Output of a DFT surrogate (not calculations).

Fe₂O₇C₂ in P321 by ML-r2SCAN meta-GGA → average linear thermal expansivity at T = 300 K 15.1 ppm/°C
MoSi₂(001) (molybdenum disilicide structure)/Cu(111) interface by ML-r2SCAN+rVV10 (remark: this method failed a lab check) → ideal work of separation 3.31 J/m2